Estimates, from a fitted model

Table. ML-estimated volume per atom [Å³].
SeHoU: 24.5
NpCuP0.2As0.8O: 15.38
RbUFO3: 18.00
Li6UH8O6: 8.78
Th5Pd2In4: 26.6
Hf2.6U0.4Mn2Ga6 (Pmmn): 16.64
Rb2UOs2N2O8: 16.87
Rb4CaU3O12: 16.64